Estimates, from a fitted model

ML-estimated band-gap energy [eV]
Ge$_{7}$Bi$_{4}$Te$_{13}$As$_{6}$Se$_{9}$ is 0.55
FeDyCuS$_{3}$ is 1.18
In$_{4}$CoAg$_{2}$SnSe$_{10}$ is 1.16
Al0.306Fe0.034Ga1.52In0.14O3 (C2/m) is 4.43
Pr$_{2}$ZnS$_{4}$ is 2.55
Tb(AgTe)$_{3}$ is 0.60
Cs1.6Rb0.4SiS3 is 3.68
B3N8 (Pmma) is 4.08
Cs2CeCl4.2F1.8 is 3.19
C$_{6}$Si$_{2}$H$_{18}$O is 6.97
Tl$_{2}$Sn(InSe$_{3}$)$_{2}$ is 1.67
KTaSe$_{2}$O$_{7}$ is 4.52
Sr2La3Sb5O15 is 3.08
Ca0.2Eu0.8O0.96 is 1.25
BeFeHgSe$_{3}$ is 1.27
Na$_{2}$EuMg$_{2}$AgSb$_{3}$ is 0.65